Machine-learning estimates, not calculations

Crystal & Symmetry & System & Method & Result \\
\hline
h-BN & P63/mmc & Cl on N's site next to Sc on B's site & estimated HSE06 & E$_{bind}$ (Cl$_{\mathrm{N}}^{••}$ + Sc$_{\mathrm{B}}^{×}$ → (Cl$_{\mathrm{N}}$–Sc$_{\mathrm{B}}$)$^{••}$, positive means attraction) 1.12 eV \\
wurtzite ZnO & - & K on Zn's site next to Zr on Zn's site & estimated HSE06 & E$_{bind}$ (E$_{F}$ = E$_{v}$ + E$_{g}$/2, positive means attraction) 0.99 eV \\
m-HfO$_{2}$ & - & Ba–La complex (BaHf–LaHf) & ML-predicted HSE06 & E$_{bind}$ (n-type limit, E$_{F}$ = E$_{c}$, positive means attraction) -0.08 eV \\
monoclinic Ga$_{2}$O$_{3}$ & - & Sn–Cr complex (Sn$_{\mathrm{Ga}}$–Cr$_{\mathrm{i}}$) & ML-estimated HSE06 & E$_{bind}$ (E$_{F}$ = E$_{v}$ + E$_{g}$/2, positive means attraction) -0.86 eV \\
hexagonal La$_{2}$O$_{3}$ & P$\bar{3}$m1 & Al–C complex (AlLa–CO) & surrogate HSE06 & E$_{bind}$ (Al$_{\mathrm{La}}^{×}$ + C$_{\mathrm{O}}$′ → (Al$_{\mathrm{La}}$–C$_{\mathrm{O}}$)′, positive means attraction) 0.66 eV \\
ordered Hf$_{0.5}$Zr$_{0.5}$O$_{2}$ & Pc & Si–K complex (Si$_{\mathrm{Hf}}$–K$_{\mathrm{i}}$), long-range-ordered alloy & ML-HSE06 & E$_{bind}$ (Si$_{\mathrm{Hf}}$′ + K$_{\mathrm{i}}^{•}$ → (Si$_{\mathrm{Hf}}$–K$_{\mathrm{i}}$)$^{×}$, positive means attraction) 0.89 eV \\
rutile GeO$_{2}$ & - & K–Li complex (KGe–LiGe) & ML-HSE06 & E$_{bind}$ (neutral pair from neutral constituents, positive means attraction) 3.33 eV \\
α-Al$_{2}$O$_{3}$ & - & Si–Li complex (Si$_{\mathrm{Al}}$–Li$_{\mathrm{i}}$) & ML-estimated HSE06 & E$_{bind}$ (E$_{F}$ = E$_{v}$ + E$_{g}$/2, positive means attraction) -0.36 eV \\
3C-SiC & F-43m & Pt on C's site next to Ti on C's site & ML-predicted HSE06 & E$_{bind}$ (p-type limit, E$_{F}$ = E$_{v}$, positive means attraction) -0.46 eV \\
rutile SnO$_{2}$ & P4$_{2}$/mnm & F dopant on an O site next to vanadium in an interstitial position & ML-predicted HSE06 & E$_{bind}$ (F$_{\mathrm{O}}^{•}$ + vanadium$_{\mathrm{i}}^{•}$ → (F$_{\mathrm{O}}$–vanadium$_{\mathrm{i}}$)$^{••}$, positive means attraction) -0.21 eV \\
zinc-blende GaP & F-43m & Be on Ga's site next to Li on Ga's site & ML-HSE06 & E$_{bind}$ (Be$_{\mathrm{Ga}}$′ + Li$_{\mathrm{Ga}}$′ → (Be$_{\mathrm{Ga}}$–Li$_{\mathrm{Ga}}$)′′, positive means attraction) -0.14 eV \\
wurtzite GaN & P6$_{3}$mc & Te–N complex (Te$_{\mathrm{N}}$–N$_{\mathrm{i}}$) & estimated HSE06 & E$_{bind}$ (Te$_{\mathrm{N}}^{•}$ + N$_{\mathrm{i}}^{•}$ → (Te$_{\mathrm{N}}$–N$_{\mathrm{i}}$)$^{••}$, positive means attraction) -1.15 eV \\
InGaZnO4 & P2/m & Hf on In's site next to Mn on In's site, an ordered alloy & ML-estimated HSE06 & E$_{bind}$ (Hf$_{\mathrm{In}}^{•}$ + Mn$_{\mathrm{In}}^{•}$ → (Hf$_{\mathrm{In}}$–Mn$_{\mathrm{In}}$)$^{••}$, positive means attraction) -0.15 eV \\
bixbyite In2O3 & Ia-3 & Be on In's site next to Si on In's site & ML-estimated HSE06 & E$_{bind}$ (Be$_{\mathrm{In}}$′ + Si$_{\mathrm{In}}^{•}$ → (Be$_{\mathrm{In}}$–Si$_{\mathrm{In}}$)$^{×}$, positive means attraction) 0.64 eV \\
2H-WS$_{2}$ & - & Ti–Zr complex (TiW–ZrW) & ML-estimated HSE06 & E$_{bind}$ (Ti$_{\mathrm{W}}$′ + Zr$_{\mathrm{W}}$′′ → (Ti$_{\mathrm{W}}$–Zr$_{\mathrm{W}}$)′′′, positive means attraction) -0.92 eV \\
Si-I & - & Pd–Sn complex (PdSi–SnSi) & surrogate HSE06 & E$_{bind}$ (Pd$_{\mathrm{Si}}^{•}$ + Sn$_{\mathrm{Si}}^{×}$ → (Pd$_{\mathrm{Si}}$–Sn$_{\mathrm{Si}}$)$^{•}$, positive means attraction) 0.24 eV \\
zinc-blende ZnS & F-43m & B on Zn's site next to Nb on Zn's site & ML-predicted HSE06 & E$_{bind}$ (B$_{\mathrm{Zn}}^{•}$ + Nb$_{\mathrm{Zn}}$′ → (B$_{\mathrm{Zn}}$–Nb$_{\mathrm{Zn}}$)$^{×}$, positive means attraction) 0.69 eV \\
zinc-blende AlAs & F$\bar{4}$3m & Hf–Be complex (Hf$_{\mathrm{Al}}$–Be$_{\mathrm{i}}$) & surrogate HSE06 & E$_{bind}$ (Hf$_{\mathrm{Al}}^{•}$ + Be$_{\mathrm{i}}^{••}$ → (Hf$_{\mathrm{Al}}$–Be$_{\mathrm{i}}$)$^{•••}$, positive means attraction) -0.63 eV \\
monoclinic ZrO2 & P21/c & Cd on Zr's site next to Y on Zr's site & ML-HSE06 & E$_{bind}$ (Cd$_{\mathrm{Zr}}^{•}$ + Y$_{\mathrm{Zr}}^{×}$ → (Cd$_{\mathrm{Zr}}$–Y$_{\mathrm{Zr}}$)$^{•}$, positive means attraction) 0.82 eV \\
2H-MoS2 & P63/mmc & W on Mo's site next to W on Mo's site & surrogate HSE06 & E$_{bind}$ (W$_{\mathrm{Mo}}^{×}$ + W$_{\mathrm{Mo}}^{×}$ → (W$_{\mathrm{Mo}}$–W$_{\mathrm{Mo}}$)$^{×}$, positive means attraction) -0.17 eV \\
zinc-blende GaAs & F-43m & B on Ga's site next to S on As's site & surrogate HSE06 & E$_{bind}$ (p-type limit, E$_{F}$ = E$_{v}$, positive means attraction) -0.27 eV \\
w-AlN & - & Li–Si complex (LiAl–SiN) & ML-estimated HSE06 & E$_{bind}$ (Li$_{\mathrm{Al}}$′′ + Si$_{\mathrm{N}}$′ → (Li$_{\mathrm{Al}}$–Si$_{\mathrm{N}}$)′′′, positive means attraction) -0.98 eV \\
alpha-quartz SiO$_{2}$ & - & Zr–Fe complex (Zr$_{\mathrm{Si}}$–Fe$_{\mathrm{i}}$) & estimated HSE06 & E$_{bind}$ (Zr$_{\mathrm{Si}}^{×}$ + Fe$_{\mathrm{i}}^{••}$ → (Zr$_{\mathrm{Si}}$–Fe$_{\mathrm{i}}$)$^{••}$, positive means attraction) 0.42 eV \\
β-Si3N4 & P63/m & C on Si's site next to interstitial Cr & estimated HSE06 & E$_{bind}$ (C$_{\mathrm{Si}}$′′ + Cr$_{\mathrm{i}}$′ → (C$_{\mathrm{Si}}$–Cr$_{\mathrm{i}}$)′′′, positive means attraction) 3.09 eV \\